Estimated by a model fitted to DFT

Cu2SnTe3(101)/FeNi3(111) interface / estimated r2SCAN+rVV10 / W_sep 1.99 J m-2
P63/mmc CaIn2P2(0001) on Pnma CaH2(001) / estimated r2SCAN+rVV10 / W_sep 1.06 J m-2
V3B2(100)/Nb2Se9(010) interface / estimated r2SCAN+rVV10 (remark: this method failed a lab check: work of separation) / W_sep 3.38 J m-2
Mo(110) on BiOCl(001) (matlockite structure) / estimated r2SCAN+rVV10 (remark: this method failed a lab check: a work of adhesion's change between two substrates) / W_sep 0.77 J m-2
InP(100)/SnO(001) interface / estimated r2SCAN+rVV10 / W_sep 0.46 J m-2
FePd(101)/BaMg2Sb2(10-11) interface / estimated r2SCAN+rVV10 (remark: this method failed a lab check: work of separation) / W_sep 1.52 J m-2
Th(100)/WB(001) interface / estimated r2SCAN+rVV10 / W_sep 3.69 J m-2
SrO(100)/CaMg2As2(0001) interface / estimated r2SCAN+rVV10 / W_sep 1.11 J m-2
BeS(100)/BaSnF6(01-12) interface / estimated r2SCAN+rVV10 / W_sep 1.01 J m-2
TiTc(111)/Ag3PS4(010) interface / estimated r2SCAN+rVV10 (remark: this method failed a lab check: work of separation) / W_sep 3.15 J m-2
PrHg(110)/Ag(100) interface / estimated r2SCAN+rVV10 / W_sep 1.91 J m-2
Fm-3m Co2FeAl(110) on Pm-3m MgAu(111) / estimated r2SCAN+rVV10 / W_sep 2.64 J m-2
rock-salt NbN(100)/BaSiF6(11-20) interface / estimated r2SCAN+rVV10 (remark: this method failed a lab check: work of separation) / W_sep 0.53 J m-2
F-43m LuNiSb(100) on R-3m CuGaO2(01-12) / estimated r2SCAN+rVV10 / W_sep 1.45 J m-2
Ta3B2(110)/AlP(110) interface / estimated r2SCAN+rVV10 (remark: this method failed a lab check: work of separation) / W_sep 2.89 J m-2
LuMg(111)/Xe(100) interface / estimated r2SCAN+rVV10 (remark: this method failed a lab check: work of separation) / W_sep 0.19 J m-2
ZnGeN2(010)/Cu3TaS4(110) interface / estimated r2SCAN+rVV10 / W_sep 0.92 J m-2
AlB2(10-12)/monoclinic MoTe2(001) interface / estimated r2SCAN+rVV10 / W_sep 0.74 J m-2
Pmmn CuTe(001) on Fddd TiSi2(010) / estimated r2SCAN+rVV10 / W_sep 0.71 J m-2
Pd3Sn(110)/MgAl2O4(100) interface / estimated r2SCAN+rVV10 (remark: this method failed a lab check: work of separation) / W_sep 1.32 J m-2
Ti(10-10)/Nb2C(100) interface / estimated r2SCAN+rVV10 / W_sep 4.74 J m-2
R-3 Pd20Te7(01-12) on Pm-3m ScRh3(100) / estimated r2SCAN+rVV10 / W_sep 3.3 J m-2
Mo3Al2C(110)/NbIr(110) interface / estimated r2SCAN+rVV10 / W_sep 4.56 J m-2
Pd(001) deposited on Hf-ended orthorhombic perovskite-structured SrHfO3(010) / estimated r2SCAN+rVV10 (remark: this method failed a lab check: a work of adhesion's change between two substrates) / W_sep 1.49 J m-2